Estimates from a network trained on simulations.

In0.125Ga0.875As0.8125P0.1875/ZnSe interface, strained to GaAs (001) / ML-HSE06 + SOC (remark: this method failed a lab check) / ΔEc (second layer relative to the first layer) 0.2 eV
Ba3Ge2Lu6O16 [P-1], (010) face, from the bulk band edges / ML-DFT (r2SCAN) / IP 5.2 eV